These calculated values have been blurred a little, so none is exact

Q: What does approximate HSE06 give for Sr substituting for Hf adjacent to W substituting for Hf in m-hafnium dioxide?
A: The binding energy of the complex (isolated defects minus complex) for Sr_Hf′′ + W_Hf• → (Sr_Hf-W_Hf)′ is 0.41 eV.

Task: estimate the approximate HSE06 result for N on O's site next to N on O's site in theta-Al2O3 in C2/m.
Answer: binding energy of the complex (isolated defects minus complex) for N_O× + N_O× → (N_O-N_O)× 2.02 eV

Q: What does approximate HSE06 give for Ga on Zn's site next to Sn on In's site in InGaZnO4 in P2/m (an ordered alloy)?
A: The binding energy of the complex (isolated defects minus complex) for Ga_Zn• + Sn_In• → (Ga_Zn-Sn_In)•• is -0.44 eV.

Q: What does approximate HSE06 give for C substituting for O adjacent to Hf substituting for Ga in β-gallia in C2/m (remark: the host may rearrange around C_O–Hf_Ga(+2))?
A: The binding energy of the complex (isolated defects minus complex) for C_O• + Hf_Ga• → (C_O-Hf_Ga)•• is -0.02 eV.

Task: estimate the approximate HSE06 result for Cd on Ga's site next to interstitial Li in wurtzite GaN in P63mc.
Answer: binding energy of the complex (isolated defects minus complex) for Cd_Ga× + Li_i• → (Cd_Ga-Li_i)• 0.07 eV

Q: What does approximate HSE06 give for a substitutional As impurity adjacent to a monovacancy in diamond cubic elemental silicon?
A: The binding energy of the complex (isolated defects minus complex) for As_Si• + V_Si× → (As_Si-V_Si)• is 0.76 eV.

Task: estimate the approximate HSE06 result for C substituting for Si adjacent to the Si vacancy in β-trisilicon tetranitride (remark: C_Si–v_Si can rearrange into a lower defect; v_Si can rearrange into a lower defect).
Answer: binding energy of the complex (isolated defects minus complex) for C_Si× + V_Si× → (C_Si-V_Si)× 1.79 eV

Task: estimate the approximate HSE06 result for Sc substituting for Al adjacent to the Al vacancy in 2H-aluminium nitride (remark: Sc_Al–v_Al can rearrange into a lower defect; v_Al can rearrange into a lower defect).
Answer: binding energy of the complex (isolated defects minus complex) for Sc_Al× + V_Al• → (Sc_Al-V_Al)• -0.29 eV

Q: What does approximate HSE06 give for Ga substituting for Si adjacent to vanadium substituting for Si in 4H-carborundum?
A: The binding energy of the complex (isolated defects minus complex) for Ga_Si′ + vanadium_Si• → (Ga_Si-vanadium_Si)× is 1.15 eV.

Q: What does approximate HSE06 give for a H interstitial defect adjacent to a H interstitial defect in carbon (C) in Fd-3m?
A: The binding energy of the complex (isolated defects minus complex) for Fermi energy at the conduction band edge is -0.58 eV.

Task: estimate the approximate HSE06 result for S on As's site next to a vacancy of Ga in zinc-blende GaAs in F-43m (remark: v_Ga can rearrange into a lower defect).
Answer: binding energy of the complex (isolated defects minus complex) for Fermi energy at the valence band edge 0.52 eV